Within an ML model of the study of a defect (r2SCAN, against HSE06's band edges), Sr_Ag in Ag2CdS4Si (I-42m) (remark: further charges may be stable) is found to have a defect formation energy (DFE) with EF at the center of the band gap, under defect-favoring growth conditions of 1.34 eV.
V_Ag in AgCaO4V (P21/m) (under the most favorable growth conditions for the defect) was studied in ML-r2SCAN with HSE06 band edges (remark: further charges may be stable), where its formation energy with the Fermi level at midgap equals 0.22 eV.
Within ML-r2SCAN with HSE06 band edges, V_S in Ag6AsPS8 (I41md) (under the most favorable growth conditions for the defect) (remark: further charges may be stable) is found to have a formation energy with the Fermi level at midgap of 0.64 eV.
Zr_Ho in holmium tantalate (C2/c) (under the most favorable growth conditions for the defect) was studied in ML-r2SCAN with HSE06 band edges (remark: further charges may be stable), where its formation energy with the Fermi level at midgap equals -1.13 eV.
Te on Bi's site in Zr2Pt2GaBi (I-42d) (in the growth that favours it most) was studied in ML-r2SCAN with HSE06 band edges (remark: further charges may be stable), where its formation energy with the Fermi level at midgap equals 0.29 eV.
Within ML-r2SCAN with HSE06 band edges, H_i in ordered Mg0.25Hg0.25Zn0.5S (I-42m) (under the most favorable growth conditions for the defect) (remark: further charges may be stable) is found to have a formation energy with the Fermi level at midgap of 1.24 eV.
Within ML-r2SCAN+rVV10 with HSE06 band edges, V on W's site in WMoS4 (Cmm2) (in the growth that favours it most) (remark: further charges may be stable) is found to have a formation energy with the Fermi level at midgap of -0.35 eV.
Al_Si in Ag2SSe3SiZn (P-1) was studied in an ML model of the study of a defect (r2SCAN+rVV10, against HSE06's band edges) (remark: further charges may be stable), where its defect formation energy (DFE) with EF at the center of the band gap, under defect-favoring growth conditions equals 0.10 eV.
Within ML-r2SCAN with HSE06 band edges, interstitial Cl in Ge2ON2 (Cmc21) (in the growth that favours it most) (remark: further charges may be stable) is found to have a formation energy with the Fermi level at midgap of 3.44 eV.
Within ML-r2SCAN with HSE06 band edges, Cr_Mg in MgMo2N4Sr (P-3m1) (under the most favorable growth conditions for the defect) (remark: further charges may be stable) is found to have a formation energy with the Fermi level at midgap of 0.74 eV.
Within ML-r2SCAN+rVV10 with HSE06 band edges, V_Te in CsSnTe2 (P-1) (under the most favorable growth conditions for the defect) (remark: further charges may be stable) is found to have a formation energy with the Fermi level at midgap of 0.60 eV.
F vacancy in Al2SeF4 (Cmmm) (in the growth that favours it most) was studied in ML-r2SCAN+rVV10 with HSE06 band edges (remark: further charges may be stable), where its formation energy with the Fermi level at midgap equals 1.17 eV.
N_S in ordered BeTe0.75S0.25 (P-4m2) was studied in an ML model of the study of a defect (r2SCAN, against HSE06's band edges) (remark: further charges may be stable), where its defect formation energy (DFE) with EF at the center of the band gap, under defect-favoring growth conditions equals 1.31 eV.
Within ML-r2SCAN+rVV10 with HSE06 band edges, Cu_i in BCuHg2S4 (Pnma) (under the most favorable growth conditions for the defect) (remark: further charges may be stable) is found to have a formation energy with the Fermi level at midgap of 0.78 eV.
Nd_i in orthorhombic neodymium orthoferrite (under the most favorable growth conditions for the defect) was studied in ML-r2SCAN with HSE06 band edges (remark: further charges may be stable), where its formation energy with the Fermi level at midgap equals 5.96 eV.
Within ML-r2SCAN+rVV10 with HSE06 band edges, V on Ge's site in Ge4Se3S (P-1) (in the growth that favours it most) (remark: further charges may be stable) is found to have a formation energy with the Fermi level at midgap of 1.44 eV.
Within ML-r2SCAN+rVV10 with HSE06 band edges, I_Te in Bi3LaTe6 (P21/m) (under the most favorable growth conditions for the defect) (remark: further charges may be stable) is found to have a formation energy with the Fermi level at midgap of 0.49 eV.
Nb_Ca in calcium pyroniobate (Imma) (under the most favorable growth conditions for the defect) was studied in ML-r2SCAN with HSE06 band edges (remark: further charges may be stable), where its formation energy with the Fermi level at midgap equals -2.64 eV.
Ge_i in orthorhombic calcium fluoride was studied in an ML model of the study of a defect (r2SCAN, against HSE06's band edges) (remark: further charges may be stable), where its defect formation energy (DFE) with EF at the center of the band gap, under defect-favoring growth conditions equals 5.43 eV.
Be_i in ordered Ga0.75Al0.25As (I-42m) was studied in an ML model of the study of a defect (r2SCAN, against HSE06's band edges) (remark: further charges may be stable), where its defect formation energy (DFE) with EF at the center of the band gap, under defect-favoring growth conditions equals 2.30 eV.
Within ML-r2SCAN with HSE06 band edges, H_i in HILi2O (Pnma) (under the most favorable growth conditions for the defect) (remark: further charges may be stable) is found to have a formation energy with the Fermi level at midgap of 1.86 eV.
Within ML-r2SCAN with HSE06 band edges, V_Cd in Al4As7CdIn (P21/c) (under the most favorable growth conditions for the defect) (remark: further charges may be stable) is found to have a formation energy with the Fermi level at midgap of 0.88 eV.
Within ML-r2SCAN with HSE06 band edges, Hf_Sc in N4Sc2W (P-3m1) (under the most favorable growth conditions for the defect) (remark: further charges may be stable) is found to have a formation energy with the Fermi level at midgap of -0.40 eV.
Mo vacancy in LiMo2AsS3 (Pm) (in the growth that favours it most) was studied in ML-r2SCAN+rVV10 with HSE06 band edges (remark: further charges may be stable), where its formation energy with the Fermi level at midgap equals 3.75 eV.
H_i in Al2Ba6O9 (I4/m) was studied in an ML model of the study of a defect (r2SCAN, against HSE06's band edges) (remark: further charges may be stable), where its defect formation energy (DFE) with EF at the center of the band gap, under defect-favoring growth conditions equals 0.58 eV.
Within an ML model of the study of a defect (r2SCAN, against HSE06's band edges), interstitial H in BaTi4O9 (Pmmn) (remark: further charges may be stable) is found to have a defect formation energy (DFE) with EF at the center of the band gap, under defect-favoring growth conditions of -0.15 eV.
P vacancy in SiP2S4 (R-3m) (in the growth that favours it most) was studied in ML-r2SCAN+rVV10 with HSE06 band edges (remark: further charges may be stable), where its formation energy with the Fermi level at midgap equals 0.37 eV.
V_O in O6Pa2Zn (Pbcn) (under the most favorable growth conditions for the defect) was studied in ML-r2SCAN with HSE06 band edges (remark: further charges may be stable), where its formation energy with the Fermi level at midgap equals -0.02 eV.
Pt_O in O-form phosphorus pentoxide (under the most favorable growth conditions for the defect) was studied in ML-r2SCAN with HSE06 band edges (remark: further charges may be stable), where its formation energy with the Fermi level at midgap equals 2.46 eV.
Ge_In in ordered AgIn0.5Al0.5Se2 (I-4) (under the most favorable growth conditions for the defect) was studied in ML-r2SCAN+rVV10 with HSE06 band edges (remark: further charges may be stable), where its formation energy with the Fermi level at midgap equals 0.46 eV.
Within an ML model of the study of a defect (r2SCAN+rVV10, against HSE06's band edges), O_N in AsCa2NZn (P21/m) (remark: further charges may be stable) is found to have a defect formation energy (DFE) with EF at the center of the band gap, under defect-favoring growth conditions of 1.12 eV.
Zn on Y's site in YOF (P4/nmm) was studied in an ML model of the study of a defect (r2SCAN, against HSE06's band edges, with one trapped carrier's self-interaction removed) (remark: further charges may be stable), where its defect formation energy (DFE) with EF at the center of the band gap, under defect-favoring growth conditions equals 0.46 eV.